| Formula | Space group | Theory | Remark | Estimated E$_g$ (with SOC) [eV] |
|---|---|---|---|---|
| K$_2$CdGe | Cmcm | ML-r²SCAN | - | 0.2 |
| Rb2PuO2Br4 | Imm2 | ML-r²SCAN+rVV10 | - | 0.9 |
| Sr$_3$Te$_2$Se | Immm | ML-HSE06 | - | 2.3 |
| PtZrTi$_2$Bi$_2$ | I4mm | ML-r²SCAN | - | 0.0 |
| ZnGa$_2$GeP$_4$ | I$\bar{4}$ | ML-HSE06 | - | 1.9 |
| BeSc$_2$Se$_4$ | Pnma | ML-HSE06 | - | 1.9 |
| Hf3ZrMn4As8 | P-1 | ML-r²SCAN | - | 0.0 |
| Ca$_3$Po$_2$Ge$_6$S$_{13}$ | P4/mmm | ML-r²SCAN | - | 0.9 |
| MnSn$_3$Te$_4$ | Cm | ML-r²SCAN | - | 0.4 |
| YRh6Si4 | P-6m2 | ML-r²SCAN | - | 0.0 |
| Sr5ScZnSn12Pd2 | P-1 | ML-r²SCAN | - | 0.0 |
| Ti$_4$TaPt$_5$ | P4/mmm | ML-r²SCAN | - | 0.0 |
| Tl2Te | P212121 | ML-r²SCAN | - | 0.5 |
| Sr$_2$CoInS$_5$ | Pnma | ML-r²SCAN+rVV10 | - | 0.5 |
| ErNi5Ir2Pt8 | P-43m | ML-r²SCAN | 4f levels left out | 0.0 |
| Mn9Cu4Pt2Rh9 | P-4m2 | ML-r²SCAN | - | 0.0 |